{"formula": "Hf(0001) on CaMoO4(112) (scheelite structure)", "xc": "ML-r2SCAN+rVV10", "remark": "this method failed a lab check", "work of separation [J/m2]": 3.0}